Calculated results with some random noise added

Calculations on Mg on Si's site next to interstitial Na in α-quartz SiO2 with approximate HSE06 yield a 0/-1 charge-state transition energy above the VBM of 2.08 eV.
With approximate HSE06, we obtain for the F-on-O substitution directly beside C occupying one O site in alpha-Al2O3 in R-3c (remark: C_O–F_O(-1) has rearranged away from the named sites) a -1/-3 level, VBM-referenced of 8.32 eV.
Calculations on a single N vacancy and the Si-on-Al substitution side by side in wurtzite AlN with approximate HSE06 yield a 0/-1 thermodynamic level (from VBM) of 4.59 eV.
With approximate HSE06, we obtain for N on the O site beside a F_O substitution in ZrSiO4 in I41/amd a +1/0 level relative to the VBM of 2.23 eV.
With approximate HSE06, we obtain for the Mg_Ga substitutional defect paired with C substituting for O at nearest-neighbour distance in β-Ga2O3 a ε(-1/-2) referenced to the valence band edge of 3.28 eV.
Calculations on substitutional Ge on the Zr site adjacent to the Ge-on-Zr substitution in monoclinic ZrO2 in P21/c with approximate HSE06 yield a transition level above valence band (+1/0) of 0.91 eV.
With approximate HSE06, we obtain for the B_Ga-Cu_Ga complex in zinc-blende GaAs in F-43m a 0/-1 charge-state transition energy above the VBM of 0.11 eV.
Calculations on a H atom at an interstitial site beside a H atom at an interstitial site in Cu2O in Pn-3m with approximate HSE06 yield a ε(+1/0) above the valence band maximum of 0.69 eV.
Calculations on the H_i defect immediately neighbouring one H atom in an interstitial position in monoclinic HfO2 in P21/c with approximate HSE06 yield a E(0/-2) − E_VBM of 4.92 eV.
With approximate HSE06, we obtain for a vacant Si site beside a C atom occupying a Si site in 4H-SiC (remark: C_Si–v_Si can rearrange into a lower defect) a thermodynamic charge transition level (0/-1) from the valence band of 1.39 eV.
Calculations on the H interstitial next to the Pt-on-Si substitution in silicon with approximate HSE06 yield a location of ε(+1/0) above the valence band edge of 0.09 eV.
Calculations on the Cl_S-Mo_W complex in tungstenite (WS2) in P63/mmc with approximate HSE06 yield a transition level above valence band (+1/0) of 0.47 eV.
Calculations on a nitrogen atom occupying an oxygen site beside substitutional gallium on the hafnium sublattice in Hf0.5Zr0.5O2 in hafnia's polar orthorhombic form, with Hf and Zr in alternate (001) planes with approximate HSE06 (remark: Ga_Hf–N_O(+4) has rearranged away from the named sites) yield a ε(+4/+3) above the valence band maximum of 1.31 eV.
Calculations on the 1NN complex of F substituting for O with Y at a site normally held by Ge in α-quartz GeO2 in P3121 with approximate HSE06 yield a transition level above valence band (0/-2) of 5.59 eV.
Calculations on a nearest-neighbor pair of a vacant Mo site and substitutional C on the S sublattice in 2H-MoS2 in P63/mmc with approximate HSE06 (remark: C_S–v_Mo(-2) can rearrange into a lower defect; C_S–v_Mo can rearrange into a lower defect) yield a -1/-2 level, VBM-referenced of 1.52 eV.
With approximate HSE06, we obtain for C replacing a Ge atom paired with a V_Ge vacancy in germanium an energy of the -2/-3 transition above the valence band top of 0.6 eV.
Calculations on a single H interstitial in the first coordination shell of one Ca atom in place of a host La atom in rhombohedral perovskite LaAlO3 with approximate HSE06 yield a transition level for +1/0 relative to the VBM of 0.07 eV.
With approximate HSE06, we obtain for silicon in place of one boron atom paired with the boron vacancy in hexagonal BN (remark: Si_B–v_B(-3) may not be converged) a thermodynamic charge transition level (-2/-3) from the valence band of 5.81 eV.
With approximate HSE06, we obtain for a V_N vacancy paired with a vacancy on the silicon site in orthorhombic Si2N2O (remark: v_N–v_Si(-1) can rearrange into a lower defect; v_N–v_Si can rearrange into a lower defect) a 0/-1 level relative to the VBM of 2.09 eV.
Calculations on a complex of a Mg_Zn substitution and tin replacing a zinc atom in wurtzite ZnO with approximate HSE06 yield a ε(+2/+1) referenced to the valence band edge of 2.26 eV.
Calculations on interstitial H in A-La2O3 with approximate HSE06 yield a thermodynamic +1/-1 level above the valence band of 3.22 eV.
Calculations on the Si_Sc substitutional defect adjacent to N occupying one O site in C-type Sc2O3 with approximate HSE06 yield a +4/+3 ionization level above the VBM of 1.38 eV.
Calculations on a single C atom replacing N in the first coordination shell of Li occupying one Ga site in wurtzite GaN with approximate HSE06 (remark: C_N–Li_Ga can rearrange into a lower defect) yield a +1/-2 ionization level above the VBM of 0.91 eV.
With approximate HSE06, we obtain for C on N's site next to Mg on Si's site in β-Si3N4 (remark: C_N–Mg_Si can rearrange into a lower defect) a thermodynamic -2/-3 level above the valence band of 3.45 eV.